Estimated by a model fitted to DFT

At the ML-estimated hybrid DFT (HSE06) level, the F<sub>i</sub>–B<sub>C</sub> pair in C in Fd-3m shows a binding energy (positive if they attract) (Fermi level at the conduction band's bottom) of -1.4 eV.

At the ML-estimated hybrid DFT (HSE06) level, the Zn<sub>Al</sub>–Li<sub>Al</sub> pair in AlAs (remark: shallow levels aren't counted) shows a transition level above valence band (0/-1) of 0.11 eV.

At the ML-predicted hybrid DFT (HSE06) level, the Y<sub>Hf</sub>–P<sub>Hf</sub> pair in ferroelectric orthorhombic HfO<sub>2</sub> (remark: shallow levels aren't counted) shows a transition level above valence band (-2/-4) of 5.23 eV.

According to surrogate hybrid DFT (HSE06), Se on N's site next to Zn on B's site in h-BN in P63/mmc (remark: shallow levels aren't counted) has a transition level above valence band (+2/+1) of 0.04 eV.